crystal & symmetry & method & phonon cut-off frequency ν$_{max}$ [1/cm] \\
\hline
BeGa2GeN4 & I-42m & ML-r²SCAN & 868 \\